Estimated by a model fitted to DFT

ML-predicted DFT-HSE06 predicts that the Nb–Te complex (Nb_Hf–Te_O) in monoclinic HfO2 has a complex binding energy ((Nb_Hf-Te_O)[1+] from Nb_Hf[1+] + Te_O[0], isolated defects minus complex) of 0.55 eV.

ML-estimated DFT-HSE06 predicts that Sb on Si's site next to interstitial Li in diamond cubic Si in Fd-3m has a complex binding energy ((Sb_Si-Li_i)[2+] from Sb_Si[1+] + Li_i[1+], isolated defects minus complex) of -0.4 eV.

estimated DFT-HSE06 predicts that the Y–N complex (Y_Ga–N_i) in β-Ga2O3 in C2/m has a complex binding energy ((Y_Ga-N_i)[2+] from Y_Ga[0] + N_i[2+], isolated defects minus complex) of -0.03 eV.

surrogate DFT-HSE06 predicts that the Cl–Mn complex (Cl_O–Mn_Zr) in monoclinic ZrO2 has a complex binding energy ((Cl_O-Mn_Zr)[1+] from Cl_O[1+] + Mn_Zr[0], isolated defects minus complex) of 0.68 eV.

ML-estimated DFT-HSE06 gives the Al–H complex (Al_C–H_i) in 4H-SiC in P63mc a complex binding energy ((Al_C-H_i)[2−] from Al_C[1−] + H_i[1−], isolated defects minus complex) of -0.32 eV.

ML-estimated DFT-HSE06 gives C on O's site next to interstitial Fe in alpha-quartz SiO2 in P3221 a complex binding energy ((C_O-Fe_i)[2+] from C_O[1+] + Fe_i[1+], isolated defects minus complex) of 1.64 eV.

surrogate DFT-HSE06 predicts that the Ca–Fe complex (Ca_B–Fe_B) in c-BN has a complex binding energy ((Ca_B-Fe_B)[2+] from Ca_B[1+] + Fe_B[1+], isolated defects minus complex) of 0.99 eV.

ML-DFT-HSE06 predicts that F on N's site next to Zr on Ga's site in wurtzite GaN in P63mc has a complex binding energy (p-type limit, EF = Ev, isolated defects minus complex) of -1.03 eV.

ML-predicted DFT-HSE06 gives the C–Fe complex (C_i–Fe_i) in wurtzite AlN in P63mc a complex binding energy (n-type limit, EF = Ec, isolated defects minus complex) of 1.09 eV.

surrogate DFT-HSE06 gives the Ag–Zr complex (Ag_Al–Zr_Al) in α-Al2O3 in R-3c a complex binding energy ((Ag_Al-Zr_Al)[2−] from Ag_Al[2−] + Zr_Al[0], isolated defects minus complex) of 0.38 eV.

ML-estimated DFT-HSE06 gives W on Ga's site next to interstitial H in zinc-blende GaSb in F-43m a complex binding energy (neutral pair from neutral constituents, isolated defects minus complex) of 1.13 eV.

ML-estimated DFT-HSE06 gives the N–S complex (N_O–S_O) in cuprite Cu2O a complex binding energy (neutral pair from neutral constituents, isolated defects minus complex) of 0.2 eV.

estimated DFT-HSE06 predicts that Fe on Si's site next to Nb on Zr's site in ZrSiO4 in I41/amd has a complex binding energy ((Fe_Si-Nb_Zr)[2+] from Fe_Si[1+] + Nb_Zr[1+], isolated defects minus complex) of -0.19 eV.

ML-predicted DFT-HSE06 predicts that the In–P complex (In_Si–P_Ge) in zinc-blende Si0.5Ge0.5 (ordered mixed crystal) has a complex binding energy ((In_Si-P_Ge)[0] from In_Si[1−] + P_Ge[1+], isolated defects minus complex) of 0.78 eV.

surrogate DFT-HSE06 predicts that the B–Sr complex (B_Al–Sr_La) in rhombohedral LaAlO3 in R-3c has a complex binding energy ((B_Al-Sr_La)[1−] from B_Al[0] + Sr_La[1−], isolated defects minus complex) of 0.08 eV.

ML-DFT-HSE06 gives the Bi–O complex (Bi_Ge–O_i) in diamond-cubic Ge a complex binding energy (EF = Ev + Eg/2, isolated defects minus complex) of 0.01 eV.